Estimated by a model fitted to DFT

Within ML-r2SCAN+rVV10, skutterudite cobalt triantimonide (110) grown on chalcopyrite silver indium telluride (110) is found to have a work per unit area to separate the interface into two free surfaces of 0.95 J m-2.
Within ML-r2SCAN+rVV10, delafossite PtCoO2(0001) grown on tetragonal CuMnAs(100) is found to have a work per unit area to separate the interface into two free surfaces of 4.82 J m-2.
Within ML-r2SCAN+rVV10, cubic Laves phase YPt2(110) grown on pyrite cobalt disulfide (100) is found to have a work per unit area to separate the interface into two free surfaces of 2.27 J m-2.
Within ML-r2SCAN+rVV10, cubic LaMg(110) grown on cubic scandium trialuminide (100) is found to have a work per unit area to separate the interface into two free surfaces of 2.28 J m-2.